Properties predicted by machine learning for possibly hypothetical materials (not first-principles results).

Formula & Space group & System & Theory & Remark & Result \\
\hline
TiO$_2$(100) (P4$_2$/mnm) with a cubic CdTe(110) overlayer & - & - & ML-r2SCAN+rVV10 & this method failed a lab check & work of separation W$_{sep}$ 0.29 J m-2 \\
KScS$_2$ & R$\bar{3}$m & Ba$_\text{K}$, in the growth that favours it most & ML-r2SCAN+rVV10 with HSE06 band edges & further charges may be stable & formation energy with the Fermi level at midgap -0.66 eV \\
AlTa$_3$As$_4$ & Pmma & - & ML-r2SCAN & - & K$_0$ 152 GPa \\
VPd$_2$ (101) & Immm & - & ML-RPBE & - & DFT (RPBE) adsorption energy for C* 1.98 eV \\